A fitted model's guesses.

Compound; Symmetry; Case; Theory; Remark; Result
Mg2NiN2; P-3m1, trigonal; N-site C, under the most favorable growth conditions for the defect; ML-r²SCAN with HSE06 band edges; further charges may be stable; defect formation energy E^f for a mid-gap Fermi level 2.76 eV
amorphous Ge73Nb27 oxide; -; -; ML-r²SCAN+rVV10; a learned potential made the glass; energy of formation -2.05 eV atom⁻¹
AcGdO3(101); P21/m, monoclinic; -; ML-DFT (r2SCAN); -; surface energy per unit area 0.77 J/m^2
Mo2Si4O23P4; P-1, triclinic; -; ML-r²SCAN+U and HSE06; -; ε_s 5.54
Al2CuS4; Fd-3m, cubic; -; ML-hybrid DFT (HSE06); -; estimated bandgap energy 0.00 eV
MoPt4Cu; C2/m; (40-1) surface; ML-DFT (r2SCAN); -; work function Φ 5.26 eV
TiScCsO4; Pna21, orthorhombic; -; ML-hybrid DFT (HSE06); -; estimated bandgap energy 5.80 eV
monolayer PdSe2 on Rh(111); -; -; ML-r²SCAN+rVV10 with HSE06 band edges; this method failed a lab check; E_c − E_F at the interface 1.02 eV